compound & symmetry & theory & result \\
\hline
Ga2Sr3O6 & I4/mmm, tetragonal & ML-HSE06 & ion-clamped dielectric constant 3.58 \\
InMnF5 & C2/c, monoclinic & ML-r2SCAN+U and HSE06 & ion-clamped dielectric constant 2.18 \\
Mo2SmSbO9 & C2/c, monoclinic & ML-r²SCAN & ion-clamped dielectric constant (r²SCAN) 3.74 \\
HfBa2Se4 & P21/m, monoclinic & ML-HSE06 & ion-clamped dielectric constant 4.94 \\
Ca3NaSiS3 & P-42m, tetragonal & ML-r2SCAN and r2SCAN+rVV10 & ion-clamped dielectric constant 5.68 \\
GaFeCdCaO5 & P212121, orthorhombic & ML-r²SCAN & ion-clamped dielectric constant 4.67 \\
Rb2TeCl6 & Cmc21 & ML-HSE06 & ion-clamped dielectric constant 3.18 \\
ordered Rb1.5K0.5AgP & Pm, monoclinic & ML-r²SCAN & ion-clamped dielectric constant (r²SCAN) 5.88 \\
Ba3RaSrS5 & Fmm2 & ML-r2SCAN and r2SCAN+rVV10 & ion-clamped dielectric constant 4.43 \\
SnAlNa7Br7F49 & R-3, rhombohedral & ML-HSE06 & ion-clamped dielectric constant 2.13 \\
W2RaO6 & C2/m, monoclinic & ML-r2SCAN+U and HSE06 & ion-clamped dielectric constant 4.19 \\
Ba4Ge3O10 & C2 & ML-HSE06 & ion-clamped dielectric constant 3.07 \\
Bi2Si2O7 & Fd-3m & ML-HSE06 & ion-clamped dielectric constant 5.13 \\
Hg2KCl5 & I4/mcm, tetragonal & ML-r2SCAN and r2SCAN+rVV10 & ion-clamped dielectric constant 3.43 \\
Pt3AsS4F3 & R3, rhombohedral & ML-HSE06 & ion-clamped dielectric constant 7.23 \\
Ti2KCs5O7 & P-1, triclinic & ML-r²SCAN & ion-clamped dielectric constant 3.03 \\
Hg2Fe3RhO8 & R-3m & ML-r2SCAN+U and HSE06 & ion-clamped dielectric constant 6.00 \\
CsGeSbS4 & P21, monoclinic & ML-r2SCAN and r2SCAN+rVV10 & ion-clamped dielectric constant 5.05 \\
Co5Pa2Sr3F30 & R-3m, rhombohedral & ML-HSE06 & ion-clamped dielectric constant 2.48 \\
dibarium silicide & Fm-3m, cubic & ML-HSE06, on the structure from r2SCANh & ε∞ (HSE06) 12.5 \\
Ca7SiN6 & P-4, tetragonal & ML-r²SCAN & ion-clamped dielectric constant (r²SCAN) 5.37 \\
Ba3Hg3Sc4O12 & P-1 & ML-HSE06 & ion-clamped dielectric constant 4.17 \\
CaNi8Pb3O12 & P21 & ML-r2SCAN+U and HSE06 & ion-clamped dielectric constant 5.46 \\
palmierite-type tribasic barium phosphate & - & ML-r²SCAN & ion-clamped dielectric constant 3.10 \\
PbTi8O16 & P-1 & ML-HSE06 & ion-clamped dielectric constant 5.72 \\
KH3AsO3F & P21/c, monoclinic & ML-r²SCAN & ion-clamped dielectric constant 2.27 \\
MoCaF5 & P21/c, monoclinic & ML-HSE06 & ion-clamped dielectric constant 2.17 \\
Be4Ca2BaSi4B4O21 & Pmn21, orthorhombic & ML-r²SCAN & ion-clamped dielectric constant 2.92 \\
SnNb8CaSr2O24 & P-1, triclinic & ML-r²SCAN & ion-clamped dielectric constant 5.10 \\
Ga4BeCs3SbTeP6 & P1, triclinic & ML-r²SCAN & ion-clamped dielectric constant 7.32 \\
Al2SrGeSe6 & P1, triclinic & ML-HSE06 & ion-clamped dielectric constant 5.67 \\
WTa2SnAlLiO12 & P-421m, tetragonal & ML-HSE06 & ion-clamped dielectric constant 4.27 \\